All results below come from a machine-learned surrogate that estimates what the named method would give; none is a calculation or measurement. Some random noise has been added.

We consider the (Bᵢ + Nbᵢ) complex in cubic Y₂O₃, for which the ML-estimated HSE association energy (isolated defects minus complex) for neutral defects is about 2.6 eV.
What does ML-estimated HSE give for the binding energy (positive if they attract) (between neutral defects) of a Ga monovacancy next to Ru incorporated on the Ga sublattice in zinc-blende gallium antimonide (F-43m, #216)? 0.09 eV.
Modelling interstitial fluorine complexed with niobium substituting for aluminum in corundum (Al2O3) with ML-estimated HSE, one finds that the binding energy (positive if they attract) (between neutral defects) is 7.2 eV.
With the ML-estimated HSE functional, the binding energy (neutral defects, positive = bound) for Y on Si's site next to interstitial Zn in ZrSiO4 (I41/amd) works out to 6.8 eV.
Method: ML-estimated HSE; property: binding energy (positive if they attract) (between neutral defects); structure: a Ca atom occupying a La lattice site paired with a Ge atom occupying an Al lattice site in rhombohedral LAO; value: 4.4 eV.
The ML-estimated HSE result for the complex binding energy for neutral pair from neutral constituents (positive means attraction) of the zinc–manganese complex (Zn_i–Mn_In) in ZB indium monophosphide is 1.0 eV.
Turning to Ru$_\text{i}$–N$_\text{i}$ in 4H-SiC (P6$_{3}$mc, hexagonal), the ML-estimated HSE binding energy (positive if they attract) (between neutral defects) amounts to about 3.1 eV.
Q: What is the ML-estimated HSE association energy (neutral pair from neutral constituents, positive means attraction) for a bismuth atom occupying a zirconium lattice site adjacent to a vanadium interstitial in zircon-type O4SiZr? A: 2.7 eV.
ML-estimated HSE puts the binding energy (positive if they attract) (between neutral defects) for Si_O-Ti_i in rutile SnO2 at -0.74 eV.
Next is the (V_Zr–Au_i) defect complex in tetragonal O4 Si1 Zr1 (I4_1/amd), where ML-estimated HSE puts the E_b (neutral defects, isolated defects minus complex) at about 8.8 eV.
